Pr₆C₃H₂ (space group C2/m, monoclinic); ML-HSE06 (remark: 4f levels left out); estimated bandgap: 0.00 eV
film of CrB₄(101) (Pnnm) on Rb₂O(110) (Fm3̄m), coincidence cell 4; ML-r2SCAN+rVV10 (remark: this method failed a lab check); work of separation (WoS): 1.40 J/m^2
V2Mo2O11 (space group Pmn21), (111) surface, from the bulk band edges; ML-HSE06; VBM depth below vacuum: 9.10 eV
AlAs0.375Sb0.625/In0.9375Ga0.0625As on In0.5Al0.5As(001); ML-HSE06 + spin-orbit coupling (remark: this method failed a lab check); valence band offset of the first layer with respect to the second layer: 0.01 eV